A fitted model's guesses for known or invented materials (not first-principles results):

Compound & Space group & Case & Functional & Result \\
\hline
RbAlGeO4 & #33 & calculated at 300 K & ML-r2SCAN & lattice thermal conductivity without isotope scattering 1.4 W/(m·K) \\
Ga2PdPtO7 & #227 & calculated at 300 K & ML-r2SCAN & lattice thermal conductivity without isotope scattering 10 W/(m·K) \\
K4BeSb2 & #166 & - & ML-r2SCAN+rVV10 & κ_L (avg., isotopically pure, 300 K, r2SCAN-BTE) 1.2 W/(m·K) \\
CuNi(SO4)2 & #39 & calculated at 300 K & ML-r2SCAN & lattice thermal conductivity without isotope scattering 3.0 W/(m·K) \\
ordered ZnSe0.5S0.5 & #156 & calculated at 300 K & ML-r2SCAN & lattice thermal conductivity without isotope scattering 19 W/(m·K) \\
Sr4SeS3 & C2/m & - & ML-r2SCAN & κ_L (avg., isotopically pure, 300 K, r2SCAN-BTE) 8 W/(m·K) \\
Mg7Pd(BO3)6 & R-3 & at 300 K & ML-r2SCAN & lattice thermal conductivity without isotope scattering 12 W/(m·K) \\
BaV(SO4)2 & #148 & calculated at 300 K & ML-r2SCAN+U & lattice thermal conductivity without isotope scattering 3.1 W/(m·K) \\